{"compound": "Hg1 Na2 S7 Y4", "space_group": "P6₃/mmc", "method": "ML-r2SCAN", "elastic constant (C12) [GPa]": 34}